Estimated by a model fitted to DFT

We ran surrogate HSE06 on the carbon-potassium pair (C(Si)–K(C)) in 3C-silicon carbide (remark: shallow levels aren't counted) and found that its trap level Et − Ev (3+/2+) is 0.44 eV.